Estimated by a model fitted to DFT

We ran surrogate r2SCAN+rVV10 on orthorhombic SrHfO3 (010) grown on PbFCl-type LaSF (001) and found that its W_sep is 1.2 J/m^2.
We ran surrogate r2SCAN+rVV10 on L21 Co2FeAl (100) grown on hexagonal Mg (10-11) and found that its W_sep is 3.2 J/m^2.
We ran surrogate r2SCAN+rVV10 on Sb (0001) on top of ZrSiO4 (101) (zircon structure) (remark: this method failed a lab check: a work of adhesion's change between two substrates) and found that its W_sep is 0.4 J/m^2.
We ran surrogate r2SCAN+rVV10 on orthorhombic FeAl6 (001) grown on tetragonal Hf5Te4 (110) and found that its W_sep is 1.3 J/m^2.
When cubic Ta3Al2C (110) grown on CsCl-type TbZn (110) is calculated with surrogate r2SCAN+rVV10, the W_sep is 3.3 J/m^2.
We ran surrogate r2SCAN+rVV10 on Heusler Co2FeSi (110) grown on fluorite CaF2 (110) (remark: this method failed a lab check: work of separation) and found that its W_sep is 1.2 J/m^2.
We ran surrogate r2SCAN+rVV10 on γ′-Cu3Al (021) grown on hexagonal MoN (10-11) and found that its W_sep is 3 J/m^2.
We ran surrogate r2SCAN+rVV10 on A15 Nb3Au (110) grown on cubic Nb3Ge (100) and found that its W_sep is 4.5 J/m^2.
We ran surrogate r2SCAN+rVV10 on cubic ScPdSb (100) grown on cubic BaSnO3 (100) and found that its W_sep is 1.7 J/m^2.
When β-Ta2N (10-10) grown on hexagonal Ti (10-11) is calculated with surrogate r2SCAN+rVV10, the W_sep is 4.9 J/m^2.
When F-43m AlAs(110) on Cmcm TlI(001) is calculated with surrogate r2SCAN+rVV10, the W_sep is 0.5 J/m^2.
When P6/mmm YB2(11-20) on I-4 Ni3P(101) is calculated with surrogate r2SCAN+rVV10, the W_sep is 3.5 J/m^2.